Estimated by a model fitted to DFT

crystal, system, theory, fixed-charge binding energy for Cu_Hf(-1) + Te_O(+2) → Cu_Hf–Te_O(+1) [eV]
monoclinic HfO2, Te on the O sublattice directly beside the Cu-on-Hf substitution, surrogate HSE06, 3.9